Machine-learning estimates, not calculations

P63/mcm Ti5Si3(10-10) on Pnma TiB(001) by ML-predicted r2SCAN+rVV10 -> W_sep 4.81 J/m^2
Pm-3m TiRu(111) on P63mc Ru7B3(0001) by ML-predicted r2SCAN+rVV10 -> W_sep 5.06 J/m^2
P63/mmc Ta3AlC2(0001) on R-3m GaGeTe(0001) by ML-predicted r2SCAN+rVV10 (remark: this method failed a lab check: work of separation) -> W_sep 1.26 J/m^2
P63mc BeO(11-20) on P4/nmm BaHBr(001) by ML-predicted r2SCAN+rVV10 -> W_sep 0.36 J/m^2
Cmcm ZrSi2(001) on Fd-3m Y2Ti2O7(100) by ML-predicted r2SCAN+rVV10 (remark: this method failed a lab check: work of separation) -> W_sep 1.16 J/m^2
C2/m NbAs2(001) on Fm-3m NdTe(100) by ML-predicted r2SCAN+rVV10 -> W_sep 2 J/m^2
P63/mmc Co(0001) on I4/mmm In(101) by ML-predicted r2SCAN+rVV10 -> W_sep 2.4 J/m^2
I41md NbP(001) on I41/a CaMoO4(001) by ML-predicted r2SCAN+rVV10 (remark: this method failed a lab check: work of separation) -> W_sep 2.15 J/m^2
LiAlO2(100) covered by Nb(110) by ML-predicted r2SCAN+rVV10 (remark: this method failed a lab check: a work of adhesion's change between two substrates) -> W_sep 1.24 J/m^2
P-43m Cu3TaSe4(110) on Pm-3m KMgF3(110) by ML-predicted r2SCAN+rVV10 -> W_sep 0.56 J/m^2
I4/m Zr5Te4(100) on Cmcm NiB(110) by ML-predicted r2SCAN+rVV10 -> W_sep 2.72 J/m^2
NaTaO3(001) covered by K(110) by ML-predicted r2SCAN+rVV10 (remark: this method failed a lab check: a work of adhesion's change between two substrates) -> W_sep 0.77 J/m^2
Cmce Ga(100) on Fm-3m Cu(110) by ML-predicted r2SCAN+rVV10 -> W_sep 2.55 J/m^2
P63/mmc Tb(0001) on I4/mmm TiH2(112) by ML-predicted r2SCAN+rVV10 -> W_sep 2.79 J/m^2
4H-structured SiC(11−20) covered by Al(001) by ML-predicted r2SCAN+rVV10 (remark: this method failed its lab check) -> W_sep 2.59 J/m^2
Fm-3m CsH(110) on F-43m ScAuSn(110) by ML-predicted r2SCAN+rVV10 -> W_sep 1.23 J/m^2
I-43d Bi4Si3O12(110) on Ia-3 Ho2O3(110) by ML-predicted r2SCAN+rVV10 -> W_sep 1.5 J/m^2
Pt(001) on NiGe(210) (MnP structure) by ML-predicted r2SCAN+rVV10 (remark: this method has passed no lab check, and failed one on pairs that react) -> W_sep 3.63 J/m^2
I4/mcm W5Si3(100) on I41/amd ScVO4(110) by ML-predicted r2SCAN+rVV10 (remark: this method failed a lab check: work of separation) -> W_sep 1.36 J/m^2
P4/nmm InBi(001) on P63/m Nb3Se4(11-20) by ML-predicted r2SCAN+rVV10 -> W_sep 0.42 J/m^2
P63/mmc CuS(0001) on Pm-3m HfRu(110) by ML-predicted r2SCAN+rVV10 -> W_sep 3.57 J/m^2
Fm-3m ZrB12(100) on P-3m1 BaMg2As2(0001) by ML-predicted r2SCAN+rVV10 (remark: this method failed a lab check: work of separation) -> W_sep 1.76 J/m^2
R-3m RbDyO2(10-14) on P63mc MgTe(10-10) by ML-predicted r2SCAN+rVV10 -> W_sep 0.79 J/m^2
R-3c LaCuO3(11-20) on R-3m AgScO2(0001) by ML-predicted r2SCAN+rVV10 (remark: this method failed a lab check: work of separation) -> W_sep 1.35 J/m^2
P-6m2 ZrTe(11-20) on I41md NbP(103) by ML-predicted r2SCAN+rVV10 -> W_sep 1.91 J/m^2
P4/mbm V3B2(100) on P-3m1 Ti2O(01-11) by ML-predicted r2SCAN+rVV10 -> W_sep 4.6 J/m^2
Pbam Ru5Si3(110) on Pn-3m Ag2O(110) by ML-predicted r2SCAN+rVV10 (remark: this method failed a lab check: work of separation) -> W_sep 2.84 J/m^2
Fm-3m Pt(111) on P6/mmm NdGa2(10-11) by ML-predicted r2SCAN+rVV10 -> W_sep 3.94 J/m^2
Pm-3m CsBr(110) on P43212 ZnP2(001) by ML-predicted r2SCAN+rVV10 -> W_sep 0.3 J/m^2
LaInO3(010) covered by TiAl(101) by ML-predicted r2SCAN+rVV10 (remark: this method failed a lab check: a work of adhesion's change between two substrates) -> W_sep 3.27 J/m^2
Fm-3m Pb(111) on P-3m1 BaMg2Sb2(10-11) by ML-predicted r2SCAN+rVV10 (remark: this method failed a lab check: work of separation) -> W_sep 0.62 J/m^2
P42/mnm TaO2(110) on Ibam Ba2ZnBi2(010) by ML-predicted r2SCAN+rVV10 (remark: this method failed a lab check: work of separation) -> W_sep 0.83 J/m^2